Machine-learning estimates, not calculations

{"compound": "NiAl(110) in contact with Li2SiO3(100)", "method": "surrogate r²SCAN+rVV10", "remark": "this method failed a lab check: a work of adhesion's change between two substrates", "work of separation (WoS) [J m⁻²]": 0.5}